# Output of a DFT surrogate

compound; symmetry; theory; refractive index at long wavelengths
Ca2SbBr; R-3m; ML-r2SCAN+rVV10 shifted to the HSE06 gap; 2.5
AlGeS3; P-31m, No. 162; ML-r2SCAN+rVV10 shifted to the HSE06 gap; 2.5
Na14Cu2Te14Pb14SeS7; P-1; ML-r2SCAN+rVV10 shifted to the HSE06 gap; 3.2
SrZnNiO3; C2/m; ML-r2SCAN+U shifted to the HSE06 gap; 2.0